These calculated values have been blurred a little, so none is exact

zinc-blende SiC, Al on the Si sublattice and substitutional N on the C site side by side; approximate HSE06; binding energy with the Fermi level at the conduction band's bottom 0.9 eV
monoclinic ZrO2 (space group P21/c), Cl-on-O substitution and Sr at a site normally held by Zr on neighbouring sites; approximate HSE06; reaction energy gain for Cl_O(+1) + Sr_Zr(-2) → Cl_O–Sr_Zr(-1) 0.9 eV
β-Ga2O3, Si_Ga-V_Ga pair, q = -2; approximate r2SCAN (remark: r2SCAN's barrier changed by +0.40 eV from the smaller supercell to the larger, so it may not be converged in the cell's size); kinetic barrier to long-range diffusion (within the (1 0 0) plane) 2.8 eV
polar orthorhombic HfO2 (space group Pca21), Zr in place of one Hf atom beside Zr replacing a Hf atom; approximate HSE06; binding energy of the -1 complex 0.02 eV